Task: estimate the ML-r2SCAN+rVV10 result for Li4Tl2Zn9Br24 in P-1, triclinic.
Answer: predicted band gap 3.92 eV

Q: What does ML-DFT (r2SCAN) give for Sr8MgPd2 in C2/m, monoclinic?
A: The electron-phonon resistivity at 300 K is 52 micro-ohm cm.